Estimated by a model fitted to DFT

Task: estimate the ML-estimated r2SCAN+rVV10 result for β-Co(100) covered by Ni3B(010).
Answer: work of separation (WoS) 4.9 J/m²

Q: What does ML-estimated r2SCAN+rVV10 give for P-3m1 Ti2O(0001) on Fd-3m YNi2(111)?
A: The work of separation (WoS) is 3.6 J/m².

Q: What does ML-estimated r2SCAN+rVV10 give for BN(110) (zinc blende type) covered by Co(0001) (remark: this method failed its lab check)?
A: The interfacial cleavage energy is 2.1 J/m².

Q: What does ML-estimated r2SCAN+rVV10 give for cubic ZnS(110) covered by Sc3InN(100) (remark: this method failed a lab check: work of separation)?
A: The work of separation (WoS) is 1.5 J/m².